Machine-learning estimates, not calculations

* TiAl3(001) (I4/mmm) grown on XeF4(10-2) (P2_1/c): ML-r²SCAN+rVV10 (remark: this method failed a lab check: work of separation) work of separation 6.45 J/m^2
* Fm-3m PtSn2(110) on Pnma CoB(210): ML-r²SCAN+rVV10 work of separation 2.2 J/m^2